ML-HSE06 predicts that Ga₂CaS₄ (space group #12) has an optical permittivity ε_opt of 4.7.

ML-HSE06 predicts that P replacing Si in SiSeS (space group #65) (remark: further charges may be stable) has a (−1/0) thermodynamic transition level above the valence band edge of 1.9 eV.

ML-r2SCAN with HSE06 band edges gives a Ga self-interstitial in defect chalcopyrite Ga₂MnS₄ (remark: further charges may be stable) a (−1/0) thermodynamic transition level above the valence band edge of 2.9 eV.

ML-r2SCAN predicts that Ni₂As₂O₇ (space group #2) has a ΔEf of -1.3 eV/atom.

ML-r2SCAN predicts that a TaPd₃/Ga₂AsSb(001) stack has a specific interface energy γi of 0.4 J/m2.

ML-r2SCAN+rVV10 with HSE06 band edges predicts that Au(111) on Ta2O5(111) (B-type pentoxide structure) has an n-type barrier height of 1.6 eV.

ML-r2SCAN with HSE06 band edges predicts that Hf3Ge2 on 4H-SiC(0001) (remark: this method failed a lab check) has an n-type barrier height of 0.9 eV.

ML-r2SCAN gives RuNiTi₂Sb₂ (space group #122) a hole effective mass mh* of 1.1 m₀.